# Estimates from a network trained on simulations for real and hypothetical materials (not first-principles results)

At the ML-r²SCAN level, Ta5Cd8InO22 in P2_1, monoclinic shows a vibrational free energy at 600 K of -79 meV per atom.
At the ML-r2SCAN+rVV10 shifted to the HSE06 gap level, PuHBrCl in R3m, rhombohedral shows a photon energy at which the direct absorption coefficient reaches 10 μm⁻¹ of 3.99 eV.
At the ML-r2SCAN+rVV10 and r2SCAN level, Ba3Li2SiSe5S2 in C2 shows a maximum thickness-shear-mode (TSM) coupling coefficient k² of 3.1 %.
According to ML-r2SCAN+rVV10, Mg3Zr3N in Fd-3m has an atomization energy per atom of 4.62 eV per atom.